ML estimates for materials that may not exist:

ML-r²SCAN+U shifted to the HSE06 gap run on Ni₂SnF₈ (C2/m) finished: refractive index in the long-wavelength limit = 1.527
ML-r²SCAN shifted to the HSE06 gap run on RbCuS₂I₂O₆ (P1̄) finished: refractive index in the long-wavelength limit = 1.89
ML-r²SCAN+rVV10 shifted to the HSE06 gap run on KPdAsS₄ (I4/mcm) finished: refractive index in the long-wavelength limit = 2.19
ML-r²SCAN shifted to the HSE06 gap run on Li₂CeCu₂S₄ (C2/m) finished: refractive index in the long-wavelength limit = 2.71
ML-r²SCAN+U+rVV10 shifted to the HSE06 gap run on CsRbCo₂Br₆ (P4₂/m) finished: refractive index in the long-wavelength limit = 1.78
ML-r²SCAN shifted to the HSE06 gap run on Cs₂GeSe₃ (P2₁/c) finished: refractive index in the long-wavelength limit = 2.08
ML-r²SCAN shifted to the HSE06 gap run on BaRa₃Hg₄As₈O₂₈ (P1̄) finished: refractive index in the long-wavelength limit = 1.80
ML-r²SCAN+rVV10 shifted to the HSE06 gap run on Zr₆NbTe₂AtO₁₈ (Pnma) finished: refractive index in the long-wavelength limit = 2.23
ML-r²SCAN shifted to the HSE06 gap run on AcMgSbO (P4/nmm) finished: refractive index in the long-wavelength limit = 2.83
ML-r²SCAN shifted to the HSE06 gap with spin–orbit coupling run on K₂PaF₇ (C2/c) finished: refractive index in the long-wavelength limit = 1.563
ML-r²SCAN shifted to the HSE06 gap run on SrCaIn₂O₅ (P3̄m1) finished: refractive index in the long-wavelength limit = 1.93
ML-r²SCAN shifted to the HSE06 gap run on HoGaSb₂Te₄ (Cc) finished: refractive index in the long-wavelength limit = 4.64